A fitted model's guesses for real and hypothetical materials (not simulated directly).

Calculations on the BiAlO3/CaSnO3 interface, strained to NdGaO3 (001) with an ML model of a dielectric-dependent hybrid+SOC (remark: this method failed a lab check) yield a valence band lineup (BiAlO3 measured from CaSnO3) of 1.42 eV.